Predictions of a model fitted to DFT for possibly hypothetical materials:

ML-GW (G₀W₀@r2SCAN) run on AcAgOS (P321) finished: estimated band gap Eg = 2.7 eV
ML-PBEsol run on KZr6C4Te4 (P2/m), (001) surface finished: surface energy σ = 0.2 J/m2
ML-r2SCAN+rVV10 run on ML InSe on a Sb (011̄2) electrode finished: unrelaxed interfacial cleavage energy = 0.3 J/m2
ML-r²SCAN run on amorphous 79BaO–21GeO₂ (mol%) (remark: a learned potential made the glass) finished: static dielectric constant = 16